Surrogate-model predictions for possibly hypothetical materials:

Crystal & Symmetry & Theory & Predicted band gap with SOC [eV] \\
\hline
Sr4Pt2In & Pbam & ML-r²SCAN & 0.0 \\
Sn3HgCl8 & R-3m, No. 166 & ML-r2SCAN+U+rVV10 & 2.3 \\
Ag3ZrF7 & Cm, No. 8 & ML-HSE & 3.4 \\
Ba2ZrZn3P2PdO14 & Fm-3m & ML-HSE & 2.9 \\
Si2Te5Mo3Ir & P-1, No. 2 & ML-GW (G0W0@r2SCAN) & 0.7 \\
GaPbCs2 & I41cd, No. 110 & ML-HSE & 0.5 \\
Cd2Nb2Ta4Ba4O21 & C2, No. 5 & ML-r²SCAN & 3.3 \\
Zr2Ti4Ta3 & P-3m1, No. 164 & ML-r²SCAN & 0.0 \\
AuPtCa2 & Amm2, No. 38 & ML-r²SCAN & 0.0 \\
Rb3Sc2Cl9 & R-3c & ML-HSE & 5.3 \\
C14H12BiN6O2S2 & P21/c & ML-HSE & 2.8 \\
BeBr2 & Ibam & ML-HSE & 6.4 \\
C16H14P4 & P-1 & ML-HSE & 3.8 \\
NaY3Te5 & C2/m & ML-r2SCAN+rVV10 & 0.8 \\
SrYSbO & P4/nmm & ML-HSE & 0.4 \\
Pd3Pt4TiSr2 & P-4m2, No. 115 & ML-r²SCAN & 0.0 \\